Surrogate-model predictions

Crystal & Theory & Remark & Work of separation [J/m²] \\
\hline
Fm-3m Fe3Si(110) on Pmn21 WTe2(001) & ML-estimated r²SCAN+rVV10 & - & 1.05 \\
rhombohedral MgTiO3(0001)/cubic BaZrO3(110) stack & ML-estimated r²SCAN+rVV10 & - & 1.32 \\
cubic TiPtGe(100)/rhombohedral KSmS2(10-14) stack & ML-estimated r²SCAN+rVV10 & - & 1.32 \\
cubic DyH2(111)/hexagonal MgB2(10-10) stack & ML-estimated r²SCAN+rVV10 & - & 3.18 \\
rhombohedral HgIn(01-12)/rhombohedral Ba2PCl(10-14) stack & ML-estimated r²SCAN+rVV10 & this method failed a lab check: work of separation & 0.95 \\
R-3m PtTe(0001) on F-43m CdS(111)A & ML-estimated r²SCAN+rVV10 & this method failed a lab check: work of separation & 0.44 \\
R-3m HgIn(01-12) on Pm-3m ScAl3(111) & ML-estimated r²SCAN+rVV10 & - & 1.66 \\
delafossite PtCoO2(0001)/trigonal GeO2(01-11) stack & ML-estimated r²SCAN+rVV10 & this method failed a lab check: work of separation & 3.99 \\
tetragonal CuAu(110)/tetragonal Nb21S8(100) stack & ML-estimated r²SCAN+rVV10 & - & 2.8 \\
rhombohedral PdCoO2(0001)/rhombohedral RbPrSe2(10-14) stack & ML-estimated r²SCAN+rVV10 & this method failed a lab check: work of separation & 1.91 \\
β-Lu2Si2O7(110)/hexagonal BN(0001) stack & ML-estimated r²SCAN+rVV10 & - & 0.33 \\
cubic YPd3(100)/cubic ZnSe(110) stack & ML-estimated r²SCAN+rVV10 & this method failed a lab check: work of separation & 1.5 \\
tetragonal TiH2(101)/cubic Nb3Ge(100) stack & ML-estimated r²SCAN+rVV10 & - & 2.7 \\
Fm-3m Au(110) on Pm-3m CuAu3(100) & ML-estimated r²SCAN+rVV10 & - & 2.72 \\
orthorhombic Nb5B6(010)/rhombohedral Th3N4(0001) stack & ML-estimated r²SCAN+rVV10 & this method failed a lab check: work of separation & 3.18 \\
monoclinic Cu2SnS3(010)/rock-salt KF(100) stack & ML-estimated r²SCAN+rVV10 & - & 0.45 \\
orthorhombic PbZrO3(001)/tetragonal AgAlS2(101) stack & ML-estimated r²SCAN+rVV10 & - & 1.48 \\
cubic SrTl(110)/cubic TaC(100) stack & ML-estimated r²SCAN+rVV10 & - & 1.29 \\
kesterite Cu2ZnSnS4(100)/orthorhombic FeP2(101) stack & ML-estimated r²SCAN+rVV10 & - & 1.81 \\
orthorhombic IrSi(011)/monoclinic NbTe2(10-1) stack & ML-estimated r²SCAN+rVV10 & - & 0.91 \\
hexagonal Ru(10-10)/C15 YPt2(110) stack & ML-estimated r²SCAN+rVV10 & - & 3.96 \\
interface between Ti(0001) and B-ended TiB2(0001) & ML-estimated r²SCAN+rVV10 & this method has passed no lab check, and failed one on pairs that react & 8.33 \\
cubic PtSn2(110)/rhombohedral Ni3C(01-12) stack & ML-estimated r²SCAN+rVV10 & - & 2.93 \\
tetragonal AgGaSe2(101)/tetragonal AgInS2(101) stack & ML-estimated r²SCAN+rVV10 & - & 0.81 \\